# A fitted model's guesses

With ML-r²SCAN, we obtain for As2O2RhY2Zn [P-4m2, #115] (remark: without LO-TO splitting) a top optical phonon of 482 cm⁻¹.
With ML-r2SCAN+U, we obtain for K2Nb3O12RuSr2 [Cmmm, #65] (remark: without LO-TO splitting) a top optical phonon of 854 cm⁻¹.
Calculations on CsK2Te6Y3 [R-3m, #166] with ML-r2SCAN+rVV10 (remark: without LO-TO splitting) yield a top optical phonon of 184 cm⁻¹.
With ML-r2SCAN+rVV10, we obtain for CdMg2S3 [Cmc2_1, #36] (remark: without LO-TO splitting) a top optical phonon of 353 cm⁻¹.
Calculations on BiO3Ra [R3, #146] with ML-r²SCAN (remark: without LO-TO splitting) yield a top optical phonon of 573 cm⁻¹.
With ML-r2SCAN+rVV10, we obtain for Se3TeZn4 [Pmm2, #25] (remark: without LO-TO splitting) a top optical phonon of 222 cm⁻¹.
With ML-r²SCAN, we obtain for Ca2CuIn [P4/mmm, #123] (remark: without LO-TO splitting) a top optical phonon of 196 cm⁻¹.
With ML-r2SCAN+rVV10, we obtain for In4SeTe3 [Pmn2_1, #31] (remark: without LO-TO splitting) a top optical phonon of 202 cm⁻¹.
With ML-r2SCANh, we obtain for Sr3Ca2Er5Ag5Se15 [C2] (remark: without LO-TO splitting) a top optical phonon of 217 cm⁻¹.
Calculations on P2S9Y2Zr [P2/c, #13] with ML-r²SCAN (remark: without LO-TO splitting) yield a top optical phonon of 604 cm⁻¹.
Calculations on Cs4InO6Ti [P-1, #2] with ML-r²SCAN (remark: without LO-TO splitting) yield a top optical phonon of 755 cm⁻¹.
With ML-r²SCAN, we obtain for Pt2HfSn [Fm-3m] (remark: without LO-TO splitting) a top optical phonon of 142 cm⁻¹.
With ML-r²SCAN, we obtain for CeO5Sc2 [C2/c, #15] (remark: without LO-TO splitting) a top optical phonon of 681 cm⁻¹.
With ML-r2SCAN+rVV10, we obtain for AsLaS3 [P2_1/c, #14] (remark: without LO-TO splitting) a top optical phonon of 390 cm⁻¹.
With ML-r2SCAN+rVV10, we obtain for C3H3KO3 [P21/c] (remark: without LO-TO splitting) a top optical phonon of 3256 cm⁻¹.
Calculations on BiCrNiO5 [P-1, #2] with ML-r2SCAN+U (remark: without LO-TO splitting) yield a top optical phonon of 841 cm⁻¹.
With ML-r2SCAN+rVV10, we obtain for Tl2Cu2Se2S [C2/m] (remark: without LO-TO splitting) a top optical phonon of 318 cm⁻¹.
Calculations on Al2BeO6Si [P4_2/nmc, #137] with ML-r²SCAN (remark: without LO-TO splitting) yield a top optical phonon of 1019 cm⁻¹.
With ML-r²SCAN, we obtain for Tl2Zn(H2P2O7)2·2H2O [P-1] (remark: without LO-TO splitting) a top optical phonon of 3459 cm⁻¹.
Calculations on As5SbSi3Zn3 [C222, #21] with ML-r2SCAN+rVV10 (remark: without LO-TO splitting) yield a top optical phonon of 421 cm⁻¹.
Calculations on B4Ga9MoRh3Sr3 [I4mm, #107] with ML-r²SCAN (remark: without LO-TO splitting) yield a top optical phonon of 634 cm⁻¹.
With ML-r²SCAN, we obtain for CaF5Ga [C2/c, #15] (remark: without LO-TO splitting) a top optical phonon of 613 cm⁻¹.
Calculations on Ba2GeMoO13W2 [P2/c, #13] with ML-r²SCAN (remark: without LO-TO splitting) yield a top optical phonon of 956 cm⁻¹.
Calculations on As8Cd8KNa7O32 [Pnma, #62] with ML-r²SCAN (remark: without LO-TO splitting) yield a top optical phonon of 895 cm⁻¹.